Within ML-r2SCAN meta-GGA, NbTiScB6 (#194) is found to have a plasmonic quality −ε1/ε2 at 633 nm of 0.04.